Predictions of a model fitted to DFT for known or invented materials

Calculations on Fd-3m ZnGa2O4(100) on P21/m HfSe3(001), fit 2 with ML-r2SCAN+rVV10 with HSE06 band edges yield a valence band offset of ZnGa2O4 with respect to HfSe3 of -3.0 eV. With ML-r²SCAN, we obtain for Ca9Nb2Cu10Pd3 (P4mm) a predicted bandgap energy of 0.0 eV. With ML-r2SCAN+rVV10, we obtain for Bi(0001) on a rock salt-structured LiCl(110) substrate (remark: this method failed a lab check) an interfacial cleavage energy of 0.2 J m⁻². With ML-r²SCAN, we obtain for Y(CO3)F (P-62m, No. 189) an ion-clamped dielectric constant of 3.0. With ML-r2SCAN+rVV10, we obtain for Pd(111) on a Ta-terminated TaN(10−11) (tungsten carbide type) substrate (remark: this method failed a lab check) an interfacial cleavage energy of 5.0 J m⁻². Calculations on IrSnTeO6 (P321) with ML-r2SCAN+U yield a shear modulus of 67 GPa. With ML-r²SCAN, we obtain for RhNbO4 (Cmcm) a predicted bandgap energy of 0.8 eV. Calculations on Ra3In2O5Cl2 (I4/mmm) with ML-r²SCAN yield a static k value of 20. Calculations on KFeW2O8 (P-3m1, No. 164) with ML-r²SCAN yield a high-frequency dielectric constant ε∞ (r2SCAN) of 3.3. Calculations on Hf0.39Si0.34B0.27O0.676N0.793 glass with ML-r2SCAN+rVV10 (remark: a learned potential made the glass) yield a density of 5.8 g/cm^3. With ML-r2SCAN with HSE06 band edges, we obtain for a ScAl3/3C-SiC(001) stack (remark: this method failed a lab check) a Schottky barrier to the conduction band of 0.3 eV. Calculations on AlN/In0.625Al0.125Ga0.25As on Al0.875Ga0.125Sb(001) with ML-HSE06 with spin–orbit coupling (remark: this method failed a lab check) yield a conduction band offset of In0.625Al0.125Ga0.25As with respect to AlN of -1.3 eV. With ML-r²SCAN, we obtain for B52C27N7H14 glass (at.%, 2.634 g/cm3) (remark: a learned potential made the glass) a static dielectric constant ε0 of 12. Calculations on Ti7Al6 (I4/mmm, No. 139) with ML-r²SCAN yield a formation energy of -0.4 eV atom⁻¹. Calculations on an IrAuZn2(100) slab (Fm-3m, No. 225) with ML-r²SCAN yield a work function Φ of 4.4 eV. Calculations on Ga2SnGe2Bi4S14 (P-1, No. 2) with ML-r2SCAN+rVV10 yield an average electron effective mass of 0.7 m₀. Calculations on Ge53As10Se19S18 glass with ML-r2SCAN+rVV10 (remark: a learned potential made the glass) yield a density of 4.5 g/cm^3. Calculations on a CaTiSe2(01-11) slab (P-3m1, No. 164) with ML-r²SCAN yield a r²SCAN adsorption energy of F of -2.3 eV. Calculations on BiGaO3 (P4/mmm, No. 123) with ML-r2SCAN+U yield a hole effective mass of 1.0 m₀. With an ML model of the study of a defect (r2SCAN, against HSE06's band edges), we obtain for Na at an interstitial site (Na_i) in BiAlO3 (R3c, No. 161) (remark: further charges may be stable) a defect formation energy at mid-gap under the most favorable growth conditions of 3.8 eV. Calculations on amorphous SiO2/HfO2 with a mixed-oxide dipole layer (50% Ga, 50% Tc) with ML-r²SCAN (remark: a learned potential made the glass; this method failed a lab check; the HfO2 is largely crystalline) yield a threshold-voltage change (ΔVTH) of -0.06 V. With ML-r2SCAN, quasi-harmonic to first order, we obtain for CaYScSe4 (Pnma, No. 62) a direction-averaged linear expansion coefficient αL(300 K) computed with the r2SCAN functional of 12 10⁻⁶/K. With ML-r²SCAN, we obtain for Sr2IrZn3Pt4 (P-4m2, No. 115) an intraband plasma frequency of 3.1 eV. With ML-r2SCAN with hybrid band edges, we obtain for the amorphous HfxTi1−xO2 (x = 0.8)–Ge interface (remark: a learned potential made the glass; this method failed a lab check) a conduction-edge offset (Hf0.8Ti0.2O2 minus Ge) of 2.1 eV. With ML-r²SCAN, we obtain for TiNbIr2 (Cmmm, No. 65) a formation energy of -0.7 eV atom⁻¹. With ML-r²SCAN, we obtain for Sc12Fe12Ge8BiAs3 (P-62m) a shear modulus of 65 GPa. With ML-r²SCAN, we obtain for Sc4Ni2PtZn (R-3m, No. 166) a shear modulus of 48 GPa. With ML-r2SCAN with HSE06's shift, we obtain for (Al2O3)0.77(HfO2)0.142(BaO)0.088 glass (remark: a learned potential made the glass; this method failed a lab check) a predicted E_Tauc of 5.9 eV. With ML-r²SCAN, we obtain for a hexagonal perovskite Ba5Ta4O15(10-12) slab an IP of 5.2 eV. With ML-r²SCAN, we obtain for non-crystalline Ti87B9P4 (remark: a learned potential made the glass) a density of 4.6 g/cm^3. With ML-HSE, we obtain for a SrSe3(101) slab (P-421m, No. 113) (from the bulk band edges) an IP of 5.4 eV. With ML-r2SCAN+rVV10, we obtain for (HfO2)0.89(MgO)0.11 glass (remark: a learned potential made the glass) a modulus of elasticity in tension of 150 GPa.